Values estimated by a neural network for possibly hypothetical materials.

- a-Ti-Al-Ta-O (cation ratio Ti:Al:Ta = 49:30:21): ML-r²SCAN+rVV10 (remark: a learned potential made the glass) average bond distance 1.912 Å
- amorphous Co74Si18B8: ML-r2SCAN meta-GGA (remark: a learned potential made the glass) average bond distance 2.458 Å
- a-Al24.3Si13.9Ca2.6B2.6O28.3N28.3: ML-r²SCAN+rVV10 (remark: a learned potential made the glass) average bond distance 1.841 Å
- a-Hf-Sr-Li-O (cation ratio Hf:Sr:Li = 70:18:12): ML-r²SCAN+rVV10 (remark: a learned potential made the glass) average bond distance 2.197 Å
- tungsten-nickel-boron-phosphorus metallic glass (33 at.% W, 33 at.% Ni, 17 at.% B and 17 at.% P): ML-r2SCAN meta-GGA (remark: a learned potential made the glass) average bond distance 2.526 Å
- amorphous Sn62Nb19S19 oxide: ML-r²SCAN+rVV10 (remark: a learned potential made the glass) average bond distance 1.971 Å
- a-Hf18.4Mg17.5Al9O29.2N25.9: ML-r²SCAN+rVV10 (remark: a learned potential made the glass) average bond distance 2.058 Å
- iron-cobalt-tungsten-boron metallic glass (40 at.% Fe, 33 at.% Co, 12 at.% W and 15 at.% B): ML-r2SCAN meta-GGA (remark: a learned potential made the glass) average bond distance 2.512 Å